A fitted model's guesses for possibly hypothetical materials (not simulated directly)

[ML-DFT-r2SCAN] RbSbS4 (space group P21/m): mean lattice thermal conductivity with one isotope of each element at 300 K by the Boltzmann equation in r2SCAN = 0.70 W/(m K)
[ML-r2SCAN with hybrid band edges] a-Al0.5Si0.5O1.07N0.46 gate dielectric on Ga2AsP (remark: a learned potential made the glass; this method failed a lab check): electron barrier = 2.41 eV
[ML-r2SCAN+rVV10 with HSE06 band edges] Cr(110) on CeO2(110) (fluorite structure): electron barrier = 0.51 eV
[ML-DFT-r2SCAN] tetragonal CaLaCo4Ni4 (space group P4/mmm): shear modulus = 43.8 GPa